Ho0.7Ti0.3OP0.43/GaN interface
functional: ML-r2SCAN with hybrid band edges
remark: a learned potential made the glass; this method failed a lab check; 4f levels left out
conduction band offset (barrier for electrons): 0.9 eV

TixZr1−xO2 (x = 0.6)/GaN interface
functional: ML-r2SCAN with hybrid band edges
remark: a learned potential made the glass; this method failed a lab check
conduction band offset (barrier for electrons): 0.8 eV

amorphous Al0.6Si0.4O0.38N0.88 on Si
functional: ML-r2SCAN with hybrid band edges
remark: a learned potential made the glass; this method failed a lab check
conduction band offset (barrier for electrons): 1.4 eV

AlO1.29N0.14/Si interface
functional: ML-r2SCAN with hybrid band edges
remark: a learned potential made the glass; this method failed a lab check
conduction band offset (barrier for electrons): 1.4 eV

amorphous P0.8La0.2O2.3 on InAlAs2
functional: ML-r2SCAN with hybrid band edges
remark: a learned potential made the glass; this method failed a lab check
conduction band offset (barrier for electrons): 3.7 eV

Hf0.8Y0.2O1.9/monolayer MoS2 interface
functional: ML-r2SCAN with hybrid band edges
remark: a learned potential made the glass; this method failed a lab check
conduction band offset (barrier for electrons): 2.6 eV

LuPO4/GaN interface
functional: ML-r2SCAN with hybrid band edges
remark: a learned potential made the glass; this method failed a lab check
conduction band offset (barrier for electrons): 3.5 eV

Dy0.7Zr0.3O1.65/monolayer WSe2 interface
functional: ML-r2SCAN with hybrid band edges
remark: a learned potential made the glass; this method failed a lab check; 4f levels left out
conduction band offset (barrier for electrons): 2.5 eV

amorphous Be0.7Nb0.3O1.15 on GaN
functional: ML-r2SCAN with hybrid band edges
remark: a learned potential made the glass; this method failed a lab check
conduction band offset (barrier for electrons): 1.2 eV

Sr0.6La0.4O1.2/GaP interface
functional: ML-r2SCAN with hybrid band edges
remark: a learned potential made the glass; this method failed a lab check
conduction band offset (barrier for electrons): 0.8 eV

Si2Tm2O7/GaN interface
functional: ML-r2SCAN with hybrid band edges
remark: a learned potential made the glass; this method failed a lab check; 4f levels left out
conduction band offset (barrier for electrons): 2.8 eV

Sc0.5Zr0.5O1.27N0.32/4H-SiC interface
functional: ML-r2SCAN with hybrid band edges
remark: a learned potential made the glass; this method failed a lab check
conduction band offset (barrier for electrons): 0.0 eV

Be0.7Zr0.3O1.3/4H-SiC interface
functional: ML-r2SCAN with hybrid band edges
remark: a learned potential made the glass; this method failed a lab check
conduction band offset (barrier for electrons): 1.1 eV

Zn0.8Ti0.2O1.03N0.11/GaN interface
functional: ML-r2SCAN with hybrid band edges
remark: a learned potential made the glass; this method failed a lab check
conduction band offset (barrier for electrons): 0.0 eV

amorphous HfTiO4 on Si
functional: ML-r2SCAN with hybrid band edges
remark: a learned potential made the glass; this method failed a lab check
conduction band offset (barrier for electrons): 0.5 eV

Al2Si2O7/monolayer WS2 interface
functional: ML-r2SCAN with hybrid band edges
remark: a learned potential made the glass; this method failed a lab check
conduction band offset (barrier for electrons): 2.2 eV

amorphous Tm0.8Be0.2Te1.4 on GaN
functional: ML-r2SCAN with hybrid band edges
remark: a learned potential made the glass; this method failed a lab check; 4f levels left out
conduction band offset (barrier for electrons): 1.1 eV

Si0.8Tb0.2O1.9/GaP interface
functional: ML-r2SCAN with hybrid band edges
remark: a learned potential made the glass; this method failed a lab check; 4f levels left out
conduction band offset (barrier for electrons): 2.8 eV

Sc0.7Al0.3O1.5/GaN interface
functional: ML-r2SCAN with hybrid band edges
remark: a learned potential made the glass; this method failed a lab check
conduction band offset (barrier for electrons): 2.0 eV

amorphous La1O1.29N0.14 on monolayer MoTe2
functional: ML-r2SCAN with hybrid band edges
remark: a learned potential made the glass; this method failed a lab check
conduction band offset (barrier for electrons): 2.6 eV

La0.8Ta0.2O1.7/InAs interface
functional: ML-r2SCAN with hybrid band edges
remark: a learned potential made the glass; this method failed a lab check
conduction band offset (barrier for electrons): 3.4 eV

In0.6Zn0.4O1.3/InP interface
functional: ML-r2SCAN with hybrid band edges
remark: a learned potential made the glass; this method failed a lab check
conduction band offset (barrier for electrons): -0.7 eV

amorphous Si2Ta2O7 on Si
functional: ML-r2SCAN with hybrid band edges
remark: a learned potential made the glass; this method failed a lab check
conduction band offset (barrier for electrons): 1.1 eV

Al0.7Zr0.3O1.2N0.3/SiGe interface
functional: ML-r2SCAN with hybrid band edges
remark: a learned potential made the glass; this method failed a lab check
conduction band offset (barrier for electrons): 1.6 eV

Ti0.9Ta0.1O2.05/monolayer MoTe2 interface
functional: ML-r2SCAN with hybrid band edges
remark: a learned potential made the glass; this method failed a lab check
conduction band offset (barrier for electrons): -0.1 eV

Ga0.7La0.3O1.5/Ge interface
functional: ML-r2SCAN with hybrid band edges
remark: a learned potential made the glass; this method failed a lab check
conduction band offset (barrier for electrons): 1.4 eV

amorphous Ta0.8Ho0.2O2.3 on GaN
functional: ML-r2SCAN with hybrid band edges
remark: a learned potential made the glass; this method failed a lab check; 4f levels left out
conduction band offset (barrier for electrons): 1.4 eV

Ge0.5Nb0.5O1.37N0.59/AlGaAs2 interface
functional: ML-r2SCAN with hybrid band edges
remark: a learned potential made the glass; this method failed a lab check
conduction band offset (barrier for electrons): -0.1 eV

La0.7Sc0.3O1.5/Ge interface
functional: ML-r2SCAN with hybrid band edges
remark: a learned potential made the glass; this method failed a lab check
conduction band offset (barrier for electrons): 2.8 eV

Ta0.8Sn0.2O2.4/GaN interface
functional: ML-r2SCAN with hybrid band edges
remark: a learned potential made the glass; this method failed a lab check
conduction band offset (barrier for electrons): 1.0 eV

Al0.8Ca0.2O1.02N0.25/GaN interface
functional: ML-r2SCAN with hybrid band edges
remark: a learned potential made the glass; this method failed a lab check
conduction band offset (barrier for electrons): 2.0 eV

amorphous NbAlO4 on 4H-SiC
functional: ML-r2SCAN with hybrid band edges
remark: a learned potential made the glass; this method failed a lab check
conduction band offset (barrier for electrons): 0.0 eV